Calculated results with some random noise added

* α-quartz SiO2 (P3221), substitutional Mg on the Si sublattice beside substitutional Ge on the Si sublattice: approximate HSE06 (remark: the host may rearrange around Ge_Si–Mg_Si(+2); the host may rearrange around Ge_Si–Mg_Si(+1)) ε(+2/+1) above the valence band maximum 0.48 eV